# ML estimates (not first-principles results)

When P6/mmm SrAg5(11-21) on Im-3m Mo(110) is calculated with ML-r2SCAN+rVV10 (remark: this method failed a lab check), the work of interfacial separation is 2.64 J m-2.
When a BaNiO3 (10-10) (P63/mmc)/Hf3Te2 (001) (I4/mmm) stack is calculated with ML-r2SCAN+rVV10 (remark: this method failed a lab check), the work of interfacial separation is 0.34 J m-2.
We ran ML-r2SCAN+rVV10 on a RuO2 (100) (P42/mnm)/Ni (111) (Fm-3m) stack (remark: this method failed a lab check) and found that its work of interfacial separation is 2.75 J m-2.
We ran ML-r2SCAN+rVV10 on Fm-3m Al(100) on Cmcm TaB(001) (remark: this method failed a lab check) and found that its work of interfacial separation is 3.59 J m-2.
We ran ML-r2SCAN+rVV10 on a PbCl2 (100) (Pnma)/ZnO (11-20) (P63mc) stack (remark: this method failed a lab check) and found that its work of interfacial separation is 0.75 J m-2.
We ran ML-r2SCAN+rVV10 on Fm-3m AgBr(100) on C2/m Zn2V2O7(021) (remark: this method failed a lab check) and found that its work of interfacial separation is 0.45 J m-2.
We ran ML-r2SCAN+rVV10 on a TiSi2 (001) (Fddd)/Ga2O3 (100) (C2/m) stack (remark: this method failed a lab check) and found that its work of interfacial separation is 1.20 J m-2.
When a MoS2 (0001) (R3m)/Bi2In4S9 (001) (P21/m) stack is calculated with ML-r2SCAN+rVV10 (remark: this method failed a lab check), the work of interfacial separation is 0.31 J m-2.
When Fm-3m Ar(111) on Pnma LaAsTe(101) is calculated with ML-r2SCAN+rVV10 (remark: this method failed a lab check), the work of interfacial separation is 0.14 J m-2.
We ran ML-r2SCAN+rVV10 on a RuB2 (110) (Pmmn)/InSe (0001) (R3m) stack (remark: this method failed a lab check) and found that its work of interfacial separation is 0.42 J m-2.
When an InP (110) (F-43m)/Ba3MgNb2O9 (01-11) (P-3m1) stack is calculated with ML-r2SCAN+rVV10 (remark: this method failed a lab check), the work of interfacial separation is 0.71 J m-2.
We ran ML-r2SCAN+rVV10 on a PdSi (011) (Pnma)/KTbS2 (0001) (R-3m) stack, lattice match 2 (remark: this method failed a lab check) and found that its work of interfacial separation is 0.37 J m-2.
We ran ML-r2SCAN+rVV10 on an YBO3 (100) (Cmcm)/Rh (110) (Fm-3m) stack (remark: this method failed a lab check) and found that its work of interfacial separation is 1.88 J m-2.
When Fm-3m RbH(100) on F-43m BP(110) is calculated with ML-r2SCAN+rVV10 (remark: this method failed a lab check), the work of interfacial separation is 0.29 J m-2.
When P4/nmm BaZrN2(001) on I-42d CuGaS2(110) is calculated with ML-r2SCAN+rVV10 (remark: this method failed a lab check), the work of interfacial separation is 0.68 J m-2.
When a LaVO4 (010) (P21/c)/PtSi (101) (Pnma) stack is calculated with ML-r2SCAN+rVV10 (remark: this method failed a lab check), the work of interfacial separation is 0.95 J m-2.
When a TaN (10-11) (P-62m)/CdS (110) (F-43m) stack is calculated with ML-r2SCAN+rVV10 (remark: this method failed a lab check), the work of interfacial separation is 1.43 J m-2.
We ran ML-r2SCAN+rVV10 on a La4Ti3O12 (01-12) (R-3)/SrZn2As2 (0001) (P-3m1) stack, lattice match 2 (remark: this method failed a lab check) and found that its work of interfacial separation is 1.06 J m-2.
When an Ir (110) (Fm-3m)/Nb3Sn (110) (Pm-3n) stack is calculated with ML-r2SCAN+rVV10 (remark: this method failed a lab check), the work of interfacial separation is 6.88 J m-2.
We ran ML-r2SCAN+rVV10 on R-3c LaAlO3(10-14) on P4mm BaTiO3(100) (remark: this method failed a lab check) and found that its work of interfacial separation is 2.02 J m-2.
We ran ML-r2SCAN+rVV10 on an YGa2 (10-11) (P6/mmm)/Cu2O (111) (Pn-3m) stack (remark: this method failed a lab check) and found that its work of interfacial separation is 2.24 J m-2.
We ran ML-r2SCAN+rVV10 on a BeTe (110) (F-43m)/NdTe (100) (Fm-3m) stack (remark: this method failed a lab check) and found that its work of interfacial separation is 0.59 J m-2.
When P-43m Cu3TaSe4(110) on R-3m Bi2Se3(0001) is calculated with ML-r2SCAN+rVV10 (remark: this method failed a lab check), the work of interfacial separation is 0.44 J m-2.
We ran ML-r2SCAN+rVV10 on a CuAu3 (111) (Pm-3m)/CdS (0001)B (P63mc) stack, lattice match 3 (remark: this method failed a lab check) and found that its work of interfacial separation is 1.12 J m-2.